These calculated values have been blurred a little, so none is exact.

Here the mean segregation energy ΔE_seg per point defect for the Ru (202̄1) GB + 2 O (interstitial, sites 1 and 3) is given by approximate LDA (VASP, on a learned potential's structure) as about -1.52 eV.
When indium interstitial migration in zinc sulfide (F4̄3m, zinc-blende, charge state +1) is treated with approximate r2SCAN, the E_m (3D) is about 0.8 eV.
Within approximate HSE06, the transition level ε(+1/0) measured from the VBM for the boron-zinc pair (B_Si–Zn_Si) in diamond cubic silicon (Fd3̄m) (remark: at or just beyond a band edge in HSE06) comes to 0.13 eV.
In this work, the VBM of InAs₀.₈₇₅Sb₀.₁₂₅ relative to InAs₀.₅Sb₀.₅ for the InSb₀.₁₂₅As₀.₈₇₅/InSb₀.₅As₀.₅ heterojunction on InAs(110) at the approximate HSE06+SOC level is about -0.3 eV.
System: the niobium-vacancy pair (Nb_Ti–Va_Ti) in rutile titanium dioxide (remark: sensitive to the host's soft mode; the host may rearrange around Nb_Ti–v_Ti(0)); functional: approximate HSE06; metastable transition level ε(0/−1) measured down from the CBM: 2.3 eV.
Turning to O as an interstitial at the interface of GaAs on Ge(001) (1.55×10¹⁴ per cm²) (remark: a nearly equal site gives another shift), the approximate HSE06 change in the band offsets of GaAs relative to Ge amounts to 0.1 eV.
According to approximate r2SCAN, the upper bound on the 3D migration barrier for silicon interstitial migration in beryllium oxide (P6₃mc, wurtzite, charge state 0) (remark: The test that the top is a first-order saddle didn't settle) equals 0.37 eV.
Estimated rigid work of separation for GaW/amorphous zirconia (remark: a learned potential made the glass) (approximate r2SCAN): about 0.98 J m-2.
Estimated [1 1 0] migration barrier for lanthanum interstitial migration in hafnium oxide (P2₁/c, monoclinic, charge state +3) (remark: In r2SCAN a form with the displaced host atom further from the guest, or the host further rearranged, lies up to 0.1 eV below the lowest compact form) (approximate r2SCAN): 1.86 eV.
Checked the approximate HSE06 metastable transition level ε(−1/−2) measured down from the CBM for the boron-nitrogen pair (B_Mg–N_O) in magnesium oxide (Fm3̄m) and got about 0.34 eV.
Here the ΔE_m for migration in the (0 0 1) plane for Li migration by the interstitial mechanism in WSe2 (P63/mmc, bulk 2H, charge +1) is given by approximate r2SCAN as about 0.55 eV.
